# Machine-learning estimates for known or invented materials (not simulated directly)

With ML-r2SCAN+rVV10 with HSE06 band edges, we obtain for PtGeSe(010) [Pca21]/Cu2CdSiTe4(001) [I-42m] a valence offset (film less substrate) of -0.24 eV.
With ML-r2SCAN+rVV10 with HSE06 band edges, we obtain for BaSnO3(100) [Pm-3m]/Ba2ZnO3(001) [C2/c] a valence offset (film less substrate) of -0.41 eV.
Calculations on Fm-3m LiBr(100) on I4/mcm TlInSe2(110) with ML-r2SCAN+rVV10 with HSE06 band edges yield a valence offset (film less substrate) of -2.40 eV.
With ML-r2SCAN+rVV10 with HSE06 band edges, we obtain for AlInN2(010) [Pmc21] [wurtzite (10-10)]/GeO2(10-10) [P3121] a valence offset (film less substrate) of 2.16 eV.